compound & symmetry & case & functional & remark & donor level (+1/0) above E$_{v}$ [eV] \\
\hline
CuIn$_{3}$P$_{2}$Te$_{2}$ & P-4m2 & $\mathrm{Br_{Te}}$ center & ML-HSE & further charges may be stable & 0.80 \\
CaSc$_{2}$O$_{4}$ & P-6 & $\mathrm{Ni_{Sc}}$ center & ML-r2SCAN with HSE06 band edges & further charges may be stable & 1.20 \\